Surrogate-model predictions

| formula | theory | ideal work of separation (W$_{sep}$) [J/m²] |
|---|---|---|
| orthorhombic NiGe(101)/CsCl-type TbMg(110) stack | surrogate r²SCAN+rVV10 | 2.7 |
| P63/mmc MoS2(0001) on P63/mmc K3Bi(10-10) | surrogate r²SCAN+rVV10 | 0.4 |
| P6/mmm YbSi2(10-11) on R-3m HgIn(10-14) | surrogate r²SCAN+rVV10 | 1.1 |
| face-centered cubic Au(111)/tetragonal Nb$_3$Si(110) stack | surrogate r²SCAN+rVV10 | 3.9 |
| P4/mmm NbIr(101) on Pm-3m FeNi3(111) | surrogate r²SCAN+rVV10 | 4.6 |
| Fd-3m YPt2(100) on Pm-3n Nb3Sn(110) | surrogate r²SCAN+rVV10 | 3.9 |
| tetragonal Zr$_2$Si(101)/bct In(110) stack | surrogate r²SCAN+rVV10 | 2.4 |
| tetragonal Nb$_3$Si(110)/hexagonal Ti(10-11) stack | surrogate r²SCAN+rVV10 | 4.4 |